Calculated results with some random noise added

Calculations on an O_i interstitial in polar orthorhombic HfO2 (Pca21) with approximate HSE06 yield a transition level above valence band (0/-2) of 2.61 eV.
With approximate HSE06, we obtain for a single Zn vacancy directly beside one Hf atom in place of a host In atom in InGaZnO4 (P2/m) (an ordered alloy) (remark: the host may rearrange around Hf_In–v_Zn(+2); a lower state of Hf_In–v_Zn(+2) may be missing; the host may rearrange around Hf_In–v_Zn(+1)) a ε(+2/+1) referenced to the valence band edge of 0.33 eV.
With approximate HSE06, we obtain for a complex of substitutional Bi on the Si sublattice and interstitial Ni in diamond cubic Si (Fd-3m) a neutral binding energy of -0.48 eV.
With approximate r2SCAN, we obtain for vacancy-mediated S diffusion in GaP (F-43m) (zinc-blende, on P's site, paired with a vacancy of P, charge -2) a hopping barrier for long-range diffusion (in all three dimensions) of 2.74 eV.
Calculations on the first-neighbour pair formed by a vacancy left by a missing C atom and the Ge-on-Si substitution in 4H-SiC with approximate HSE06 yield a ε(+1/0) above the valence band maximum of 1.78 eV.
With approximate HSE06, we obtain for substitutional Ge on the Ga sublattice next to N substituting for O in beta-Ga2O3 a transition level below conduction band (+1/0) of 2.36 eV.
Calculations on the Hf_Si-F_i pair in α-quartz SiO2 with approximate HSE06 (remark: the host may rearrange around Hf_Si–F_i(0); Hf_Si–F_i can rearrange into a lower defect; F_i can rearrange into a lower defect) yield a complex binding energy, Hf_Si(0) + F_i(0) → Hf_Si–F_i(0) of 0.73 eV.
Calculations on Ga on Zr's site next to N on O's site in monoclinic ZrO2 with approximate HSE06 yield a binding energy (positive if they attract) (between neutral defects) of 2.73 eV.